Values estimated by a neural network for possibly hypothetical materials:

Within ML-r2SCAN, the (10-10) surface of Sc7Si3 in P63mc is found to have a tensile surface stress τ averaged over in-plane directions of 0.9 N/m.